Throughout this document, values are a machine-learned model's estimates of what the named functional would produce, not calculations or measurements. Some random noise has been added.

Entry for the P_Si substitutional defect at the interface of NiAs2 on Si(001) (remark: an idealized interface): ML-predicted r2SCAN energy of segregation (dopant at the optimal interface site minus dopant in the semiconductor) = -0.5 eV.
The value we adopt for the ML-predicted r2SCAN interface segregation energy (lowest-energy interface site minus semiconductor bulk site) of the NiGe (MnP type)/Si(001) interface with Se at a site normally held by Si (remark: an idealized interface) is -2.1 eV.
The ML-predicted r2SCAN prediction for the segregation energy (final minus initial energy as the dopant leaves the semiconductor interior for the best interface site) of one C atom in an interstitial position sitting between the TaGe2 (CrSi2 type) film and the Si(110) surface (remark: an idealized interface) is -2.90 eV.
ML-predicted r2SCAN predicts the energy of segregation (dopant at the optimal interface site minus dopant in the semiconductor) for substitutional Mg on the Si site at the junction of PtGe and Si(001) (remark: an idealized interface) to be -1.7 eV.
ML-predicted r2SCAN | a single Te atom replacing Si at the plane of contact between Y2Au and Si(001) (remark: an idealized interface) | bulk-to-interface transfer energy (dopant energy at the best interface site minus that in the semiconductor) | -3.8 eV
